{"formula": "In3SnGe3Sb", "sg": "I-4m2", "xc": "ML-r2SCAN, from the Fermi surface", "average plasma frequency ω_p [eV]": 0.94}
{"formula": "Fe2CoNi", "sg": "Pmmn", "xc": "ML-DFT (r2SCAN)", "plasma frequency [eV]": 6.12}
{"formula": "TaNiRuAl", "sg": "F-43m", "xc": "ML-DFT (r2SCAN)", "plasma frequency [eV]": 0.95}
{"formula": "HfZr2O", "sg": "Pnna", "xc": "ML-r2SCAN+rVV10, from the Fermi surface", "average plasma frequency ω_p [eV]": 2.92}